Values estimated by a neural network for known or invented materials (not simulated directly)

We ran ML-r²SCAN on a neutral vacant iridium site in cubic Sm-Ir-Ag compound SmIr4Ag (space group F-43m, no. 216) (remark: 4f moments left out) and found that its change of the net moment by a vacancy is -0.004 μB.
We ran ML-r²SCAN on MgZnSe2 (space group Pmc21) and found that its elastic constant (C66) is 18.5 GPa.